La$_{2}$Zr$_{2}$O$_{7}$ (lanthanum zirconate) [Cmc2$_{1}$], (100) facet / ML-r2SCAN / E − E$_{VBM}$ of occupied surface states 0.335 eV
cesium zinc bromide (Cs$_{3}$ZnBr$_{5}$) [I4/mcm], (111) facet / ML-r²SCAN+U+rVV10 / E − E$_{VBM}$ of occupied surface states 0.444 eV
Sr(CH$_{3}$)(BH$_{4}$)$_{2}$ [Pnma], (101) facet / ML-r2SCAN / E − E$_{VBM}$ of occupied surface states 0.513 eV
Sr$_{3}$In$_{3}$NbSi$_{2}$O$_{14}$ [P321], (10-10) facet / ML-r2SCAN / E − E$_{VBM}$ of occupied surface states 1.05 eV
cerium nickel titanium oxide (Ce$_{2}$NiTiO$_{6}$) [P2$_{1}$/c], (101) facet / ML-r²SCAN+U / E − E$_{VBM}$ of occupied surface states 0.173 eV
NaLaSi$_{2}$Te$_{2}$O$_{12}$ [P312], (11-22) facet / ML-r2SCAN / E − E$_{VBM}$ of occupied surface states 1.06 eV
K$_{3}$LaTbAs$_{3}$O$_{12}$ [P2$_{1}$], (001) facet / ML-r2SCAN / E − E$_{VBM}$ of occupied surface states 0.70 eV
Bi$_{2}$O$_{3}$ (bismuth(III) oxide) [Pnma], (102) facet / ML-r²SCAN+rVV10 / E − E$_{VBM}$ of occupied surface states 0.151 eV
NdTaO$_{4}$ (neodymium tantalate) [Cmc2$_{1}$], (110) facet / ML-r2SCAN / E − E$_{VBM}$ of occupied surface states 0.255 eV
Bi$_{2}$B$_{4}$S$_{9}$ [P2$_{1}$/m], (001) facet / ML-r²SCAN+rVV10 / E − E$_{VBM}$ of occupied surface states 0.219 eV
Zn2SnCN4 [Pmn21], (230) surface / ML-r2SCAN / E − E$_{VBM}$ of occupied surface states 0.209 eV
indium gallium sulfide (In$_{3}$GaS$_{6}$) [Ia-3], (111) facet / ML-r2SCAN / E − E$_{VBM}$ of occupied surface states 0.324 eV